{"formula": "amorphous Zn50Si45Ca5 oxide", "xc": "ML-r²SCAN", "remark": "a learned potential made the glass", "static dielectric constant": 8.0}
{"formula": "amorphous C48La35Zr17 oxide", "xc": "ML-r²SCAN", "remark": "a learned potential made the glass", "static dielectric constant": 15.4}
{"formula": "amorphous Si₀.₃₈Ti₀.₃Zn₀.₁₈Al₀.₁₄O₁.₇₅", "xc": "ML-r²SCAN", "remark": "a learned potential made the glass", "static dielectric constant": 9.7}
{"formula": "amorphous Al40C32Hf28 oxide", "xc": "ML-r²SCAN", "remark": "a learned potential made the glass", "static dielectric constant": 9.7}
{"formula": "amorphous Zr₀.₅Te₀.₄₁Ti₀.₀₉Ox", "xc": "ML-r²SCAN", "remark": "a learned potential made the glass", "static dielectric constant": 19.4}
{"formula": "amorphous Mg89B11 oxide", "xc": "ML-r²SCAN", "remark": "a learned potential made the glass", "static dielectric constant": 9.3}
{"formula": "amorphous Y₀.₃₁B₀.₂₇Ti₀.₂₃Hf₀.₁₉O₁.₇₁", "xc": "ML-r²SCAN", "remark": "a learned potential made the glass", "static dielectric constant": 16.5}
{"formula": "amorphous Ba₀.₅₅Ti₀.₄₅O₁.₄₅", "xc": "ML-r²SCAN", "remark": "a learned potential made the glass", "static dielectric constant": 15.2}
{"formula": "amorphous Pb₀.₄₁Zr₀.₃₈Si₀.₂₁O₁.₅₉", "xc": "ML-r²SCAN", "remark": "a learned potential made the glass", "static dielectric constant": 17.9}
{"formula": "amorphous Hf43Al30Ti27 oxynitride with 50% N", "xc": "ML-r²SCAN", "remark": "a learned potential made the glass", "static dielectric constant": 22.3}
{"formula": "amorphous Sn40Zn31As25In4 oxide", "xc": "ML-r²SCAN", "remark": "a learned potential made the glass", "static dielectric constant": 13.1}
{"formula": "amorphous Sn₀.₄₄Zn₀.₃₅Ga₀.₂₁O₁.₅₅", "xc": "ML-r²SCAN", "remark": "a learned potential made the glass", "static dielectric constant": 14.0}
{"formula": "amorphous La₀.₇₅P₀.₁₈Hf₀.₀₇O₁.₇₁", "xc": "ML-r²SCAN", "remark": "a learned potential made the glass", "static dielectric constant": 21.2}
{"formula": "amorphous hafnium lanthanum oxynitride (Hf₀.₆₈La₀.₃₂O₀.₆₆₆N₀.₇₈₂)", "xc": "ML-r²SCAN", "remark": "a learned potential made the glass", "static dielectric constant": 25.2}
{"formula": "amorphous In₀.₇₉Ga₀.₁₄Hf₀.₀₇Ox", "xc": "ML-r²SCAN", "remark": "a learned potential made the glass", "static dielectric constant": 16.1}
{"formula": "amorphous Sn35Ti22Fe22Mg21 oxide", "xc": "ML-r²SCAN", "remark": "a learned potential made the glass", "static dielectric constant": 16.2}